Sb2OS2 in Cmc21 / ML-r2SCAN + SOC / conduction-electron spin splitting 51.6 meV